{"formula": "beta-LiAsSe2", "case": "Ni incorporated on the Li sublattice", "xc": "ML-r2SCAN with HSE06 band edges", "remark": "further charges may be stable", "(+/0) thermodynamic transition level above the valence band edge [eV]": 0.91}
{"formula": "RbTl2VSe4", "sg": "I-42m", "case": "N on Se's site", "xc": "ML-DD-RSH-CAM", "remark": "further charges may be stable", "(+/0) thermodynamic transition level above the valence band edge [eV]": 0.37}
{"formula": "dolomite-type SrMg(CO3)2", "case": "Sr self-interstitial", "xc": "ML-DD-RSH-CAM", "remark": "further charges may be stable", "(+/0) thermodynamic transition level above the valence band edge [eV]": 6.76}
{"formula": "BeTiO3", "sg": "R3c", "case": "interstitial H", "xc": "ML-HSE", "remark": "further charges may be stable", "(+/0) thermodynamic transition level above the valence band edge [eV]": 4.10}
{"formula": "ScTaO4", "sg": "C2/m", "case": "O self-interstitial", "xc": "ML-r2SCAN with HSE06 band edges", "remark": "further charges may be stable", "(+/0) thermodynamic transition level above the valence band edge [eV]": 1.54}
{"formula": "K4TaNb3O12", "sg": "R3", "case": "N on O's site", "xc": "ML-r2SCAN with HSE06 band edges", "remark": "further charges may be stable", "(+/0) thermodynamic transition level above the valence band edge [eV]": 1.59}
{"formula": "InAgP3", "sg": "Cc", "case": "interstitial In", "xc": "ML-DD-RSH-CAM", "remark": "further charges may be stable", "(+/0) thermodynamic transition level above the valence band edge [eV]": 1.15}
{"formula": "BaYCuTe3", "sg": "Cmcm", "case": "antisite Y on the Cu sublattice", "xc": "ML-HSE", "remark": "further charges may be stable", "(+/0) thermodynamic transition level above the valence band edge [eV]": 1.14}